A fitted model's guesses for possibly hypothetical materials.

* Mg2PdB6 (Pbam): ML-DFT (r2SCAN) product of resistivity and electron mean free path along the least favourable axis 68 ×10⁻¹⁶ Ω m²
* SrMnC (P4/nmm): ML-r²SCAN+rVV10 product of resistivity and electron mean free path along the least favourable axis 171 ×10⁻¹⁶ Ω m²
* Ba8RhZnNi2 (P2/m): ML-DFT (r2SCAN) product of resistivity and electron mean free path along the least favourable axis 71 ×10⁻¹⁶ Ω m²
* Y3Mg2Al4In2Pd3 (Cm): ML-DFT (r2SCAN) product of resistivity and electron mean free path along the least favourable axis 35.1 ×10⁻¹⁶ Ω m²